Estimates for ideal, clean interfaces

trigonal PtSe2(0001)/wurtzite-stannite Cu2HgSiS4(010) interface | ML-r²SCAN+rVV10 (remark: this method failed a lab check: work of separation) | work of interfacial separation 0.39 J m⁻²